{"compound": "Sn2In3AgCa3", "space_group": "#189", "method": "ML-DFT (r2SCAN)", "optical reflectivity R at 633 nm [%]": 63}